# Surrogate-model predictions for real and hypothetical materials (not first-principles results)

Crystal & Symmetry & System & Method & Remark & Result \\
\hline
Cu5Zn3 & Cmmm & (010) surface & ML-r²SCAN & - & specific surface energy 1.4 J/m^2 \\
hexagonal calcium praseodymium germanide CaPrGe$_{16}$(21$\bar{3}$0) surface & P6$_{3}$mc & - & ML-GGA-PBEsol & - & vacuum work function 4.2 eV \\
trigonal Fe$_{3}$SbO$_{6}$ & P$\bar{3}$ & - & ML-HSE & - & electronic part of the relative permittivity (ε$_{el}$) 4.7 \\
trigonal K$_{3}$AcSb$_{2}$O$_{6}$ & P$\bar{3}$m1 & - & ML-r²SCAN & - & electronic part of the relative permittivity at the r²SCAN level 3.3 \\
amorphous Ge11Ga7Te73Se9 & - & - & an ML model of a learned potential & - & mass density (ρ) 5.3 g/cm3 \\
CuI(OH) bilayer & - & - & ML-r2SCAN+rVV10 & this method failed a lab check & W$_{sep}$ 0.35 J/m^2 \\
monoclinic ZrCoAs$_{2}$S$_{2}$ & P2$_{1}$ & - & ML-r²SCAN & - & predicted E$_{g}$ 0.0 eV \\
Si-Sr-B-O glass (cation ratio Si:Sr:B = 45:30:25) & - & - & ML-r2SCAN+rVV10 & a learned potential made the glass & mass density (ρ) 3.1 g/cm3 \\
interface between a-Ga$_{0.6}$Y$_{0.4}$O$_{1.5}$ and 4H-SiC & - & - & ML-r2SCAN with hybrid band edges & a learned potential made the glass; this method failed a lab check & CBO (Ga$_{0.6}$Y$_{0.4}$O$_{1.5}$ relative to 4H-SiC) -0.4 eV \\
amorphous P36Ge28As12Te24 & - & - & ML-r2SCAN+rVV10 & a learned potential made the glass & ΔE$_{form}$ 0.1 eV atom⁻¹ \\
amorphous Si72La15Al13 oxynitride with 6% N & - & - & ML-r2SCAN with HSE06's shift & a learned potential made the glass; this method failed a lab check & predicted Tauc bandgap E$_{g}$ 6.2 eV \\
Bi2Cu2ScO4S2 & I4/mmm & - & ML-r2SCAN+rVV10 & - & formation energy -1.5 eV atom⁻¹ \\
tetragonal Eu$_{2}$GeSe$_{4}$ & I4/mcm & - & ML-r2SCAN+rVV10 & - & modulus of rigidity (G) 23 GPa \\
YH2 on InAs(001) & - & - & ML-r2SCAN with HSE06 band edges & this method failed a lab check & electron Schottky barrier -0.6 eV \\
SiP2 & Pnma & at 300 K & ML-r2SCAN+rVV10 & - & isotopically pure κ$_{ph}$ 39 W/(m K) \\
Ba2Sn3O8 & C2/m & Sb on Sn's site & ML-HSE & further charges may be stable & (1+/0) level relative to the valence band maximum 3.8 eV \\